Surrogate-model predictions

Q: What does surrogate HSE06 give for interstitial Li next to interstitial N in α-Al2O3 (remark: shallow levels aren't counted)?
A: The position of the +4/+3 level above the VBM is 0.09 eV.

Q: What does surrogate HSE06 give for Sr at a site normally held by In adjacent to substitutional W on the In site in c-In2O3?
A: The binding energy (positive if they attract) (Fermi level at the host's own trapped hole's level) is 0.56 eV.

Task: estimate the ML-estimated HSE06 result for the first-neighbour pair formed by B at a site normally held by Be and N substituting for O in wurtzite BeO (P63mc) (remark: shallow levels aren't counted).
Answer: charge transition level (0/-2) below the conduction band minimum 1.3 eV

Q: What does ML-estimated r2SCAN give for substitutional Cl on the N sublattice diffusing with a N vacancy, q = +1 in BN (P63/mmc) (hexagonal)?
A: The energy barrier for diffusion (excluding formation) is 5.96 eV.

Task: estimate the ML-predicted HSE06 result for Li in place of one In atom beside a K_Ga substitution in InGaZnO4 (P2/m) (an ordered alloy).
Answer: complex binding energy for total charge -3 0.16 eV

Task: estimate the ML-predicted HSE06 result for a vacant aluminum site beside a vacant aluminum site in wurtzite AlN (P63mc) (remark: shallow levels aren't counted).
Answer: energy of the -4/-5 transition above the valence band top 3.67 eV

Q: What does ML-estimated HSE06 give for Mg substituting for Si paired with interstitial N at nearest-neighbour distance in 4H-SiC (P63mc) (remark: shallow levels aren't counted)?
A: The transition level above valence band (0/-1) is 1.27 eV.

Q: What does ML-HSE06 give for the first-neighbour pair formed by Lu on the W sublattice and Ge substituting for W in 2H-WSe2?
A: The binding energy (positive if they attract) (Ge_W(-1) + Lu_W(-2) → Ge_W–Lu_W(-3)) is -0.48 eV.

Task: estimate the estimated HSE06 result for interstitial fluorine beside an arsenic atom occupying an oxygen site in monoclinic HfO2 (remark: shallow levels aren't counted).
Answer: depth of the +4/+2 level below the CBM 3.8 eV

Task: estimate the estimated HSE06 result for As in place of one Ga atom next to Ge substituting for Ga in zinc-blende GaAs.
Answer: Fermi-level-dependent binding energy at the conduction band's bottom 0.08 eV

Task: estimate the surrogate HSE06 result for Na on Sr's site next to interstitial Cu in tetragonal SrTiO3 (remark: shallow levels aren't counted).
Answer: +2/+1 charge-state transition energy above the VBM 0.48 eV

Task: estimate the estimated HSE06 result for interstitial Mn diffusion in GeO2 (P3121) (α-quartz, charge +3).
Answer: migration barrier 0.36 eV

Q: What does surrogate hybrid DFT (HSE06) give for a defect pair of a Cd-on-Si substitution and interstitial vanadium in alpha-quartz silicon dioxide (P3_221, trigonal)?
A: The pairing energy (positive = bound) for EF at the CBM is -0.01 eV.

Q: What does ML-estimated HSE06 give for Fe on Si's site next to Sc on Hf's site in hafnon, HfSiO4?
A: The binding energy (attraction positive) for Fe_Si(-1) + Sc_Hf(-1) → Fe_Si–Sc_Hf(-2) is -0.22 eV.

Q: What does estimated r2SCAN give for vacancy-assisted S on Te sites (with V_Te) with charge 0 in zinc-blende CdTe?
A: The energy barrier for diffusion (excluding formation) is 1.59 eV.

Task: estimate the ML-estimated HSE06 result for a single Se atom replacing P in the first coordination shell of the Ga monovacancy in 3C-GaP.
Answer: binding energy in the neutral charge state 2.78 eV